Machine-learning estimates, not calculations

Calculations on a nearest-neighbor pair of a Fe_i interstitial and Te at a Si site in silicon with surrogate HSE06 yield an association energy for Te_Si(0) + Fe_i(0) → Te_Si–Fe_i(0) of 0.43 eV. Calculations on Mo on Ga's site next to interstitial C in zinc-blende GaSb with ML-predicted HSE06 yield a defect-pair binding energy for Mo_Ga(+1) + C_i(0) → Mo_Ga–C_i(+1) of 0.56 eV. With surrogate HSE06, we obtain for niobium substituting for yttrium beside calcium replacing an yttrium atom in cubic Y2O3 a binding energy when E_F lies at mid-gap of 0.69 eV. With ML-estimated HSE06, we obtain for Mo on the In sublattice immediately neighbouring Nb occupying one In site in bixbyite In2O3 (Ia-3) an energy lowering upon pairing, Mo_In(+2) + Nb_In(+2) → Mo_In–Nb_In(+4) of -1.2 eV. With estimated HSE06, we obtain for P substituting for W as a nearest neighbour of As at a site normally held by Se in 2H-WSe2 (P63/mmc) a complex binding energy for total charge -2 of -0.47 eV. With ML-HSE06, we obtain for the Zn_La-H_i complex in rhombohedral LaAlO3 a binding energy (positive if they attract) (Zn_La(0) + H_i(+1) → Zn_La–H_i(+1)) of 0.84 eV. With estimated HSE06, we obtain for the Sn_Si substitutional defect and one Ga atom in place of a host Si atom on neighbouring sites in 4H-SiC a binding energy at E_F = the valence band's top of 0 eV. With ML-estimated HSE06, we obtain for a H_i interstitial beside interstitial Cu in zinc-blende ZnSe a neutral complex dissociation energy of 2.24 eV. With ML-HSE06, we obtain for Sn occupying one In site next to Nb at a site normally held by In in InGaZnO4 (P2/m) (an ordered alloy) a charge-conserving binding energy for Nb_In(+2) + Sn_In(+1) → Nb_In–Sn_In(+3) of -0.57 eV. Calculations on F on O's site next to Fe on Al's site in α-Al2O3 with ML-estimated HSE06 yield a complex binding energy, F_O(+1) + Fe_Al(-2) → F_O–Fe_Al(-1) of 1.58 eV. Calculations on one Ge atom in place of a host Sr atom directly beside C substituting for Ti in tetragonal SrTiO3 (I4/mcm) with surrogate HSE06 yield a complex binding energy for total charge -2 of 0.52 eV. With estimated HSE06, we obtain for C substituting for Hf directly beside the Ba_Hf substitutional defect in monoclinic HfO2 a binding energy (positive if they attract) (Ba_Hf(-2) + C_Hf(0) → Ba_Hf–C_Hf(-2)) of 1.63 eV. With surrogate HSE06, we obtain for Ca on Be's site next to interstitial Ni in wurtzite BeO (P63mc) a Fermi-level-dependent binding energy at the conduction band's bottom of 0.42 eV. Calculations on a P atom occupying a La site beside a Cl atom occupying an O site in hexagonal La2O3 with estimated HSE06 yield a binding energy when E_F lies at the conduction band's bottom of 1.76 eV. With ML-HSE06, we obtain for the nearest-neighbour configuration of the Mg-on-Ti substitution and one Zn atom in place of a host Ti atom in anatase TiO2 (I41/amd) a stabilization energy of the pair in Mg_Ti(-2) + Zn_Ti(0) → Mg_Ti–Zn_Ti(-2) of 0.46 eV. Calculations on In on Sn's site next to interstitial Li in rutile SnO2 with estimated HSE06 yield a fixed-charge binding energy (q = 0) of 0.58 eV. Calculations on a missing Ge atom beside a Re_Ge substitution in diamond-cubic Ge (Fd-3m) with ML-estimated HSE06 yield a binding energy (attraction positive) for Re_Ge(+1) + v_Ge(-1) → Re_Ge–v_Ge(0) of 2.58 eV. Calculations on an interstitial Be atom and Ta substituting for Ga on neighbouring sites in hexagonal GaN with estimated HSE06 yield a binding energy of the +1 complex of 0.79 eV. Calculations on one Be atom in an interstitial position with Zn on the Si sublattice as its nearest neighbour in Si2N2O (Cmc21) with surrogate HSE06 yield a binding energy of the neutral pair of 8.23 eV. Calculations on a nearest-neighbor pair of an extra, interstitial F atom and a Na_Ga substitution in beta-Ga2O3 (C2/m) with estimated HSE06 yield a binding energy associated with Na_Ga(0) + F_i(0) → Na_Ga–F_i(0) of 1.45 eV. With ML-predicted HSE06, we obtain for an extra, interstitial C atom beside Hf on the C site in cubic diamond (C) a pair binding energy (Hf_C(0) + C_i(+1) → Hf_C–C_i(+1)) of 2.5 eV. With ML-predicted HSE06, we obtain for Ge on the Zn site next to Ni replacing a Zn atom in wurtzite ZnO a binding energy for Ge_Zn(0) + Ni_Zn(0) → Ge_Zn–Ni_Zn(0) of 0.14 eV. Calculations on the nearest-neighbour pair of an extra H atom between lattice sites and Y occupying one Zn site in ZnTe (F-43m) with ML-predicted HSE06 yield a binding energy (positive if they attract) (between neutral defects) of 2.93 eV. With ML-predicted HSE06, we obtain for Sr on Hf's site next to a vacancy of Hf in HfZrO4 (Pc) (an ordered alloy) a pair binding energy (Sr_Hf(-2) + v_Hf(-4) → Sr_Hf–v_Hf(-6)) of -0.71 eV. Calculations on one Y atom in place of a host Hf atom and an empty Hf lattice site on neighbouring sites in hafnon, HfSiO4 with estimated HSE06 yield a binding energy (positive if they attract) (Y_Hf(-1) + v_Hf(+1) → Y_Hf–v_Hf(0)) of 0.4 eV. Calculations on the P_O-Si_Zr pair in monoclinic ZrO2 (P21/c) with ML-estimated HSE06 yield a fixed-charge binding energy for P_O(+7) + Si_Zr(0) → P_O–Si_Zr(+7) of 2.48 eV. With estimated HSE06, we obtain for P in place of one Al atom beside In substituting for Al in wurtzite AlN an energy gain upon In_Al(0) + P_Al(+2) → In_Al–P_Al(+2) of 0.08 eV. With surrogate HSE06, we obtain for substitutional F on the P site next to one Cr atom in an interstitial position in zinc-blende GaP a charge-neutral pair binding energy of 1.33 eV. With ML-estimated HSE06, we obtain for one Hf atom in place of a host Mg atom as a nearest neighbour of Sn substituting for Mg in B1 MgO a binding energy, neutral complex from neutral partners of 0.82 eV. Calculations on interstitial Cr beside Al replacing a B atom in bulk hexagonal BN with estimated HSE06 yield a binding energy when E_F lies at the conduction band's bottom of 1.82 eV. Calculations on the C_O-Se_O complex in α-quartz SiO2 with ML-HSE06 yield a binding energy for C_O(0) + Se_O(0) → C_O–Se_O(0) of 1.01 eV. Calculations on Y on the B sublattice and an interstitial Li atom on neighbouring sites in cubic BAs with ML-predicted HSE06 yield an equilibrium binding energy at mid-gap of 0.43 eV.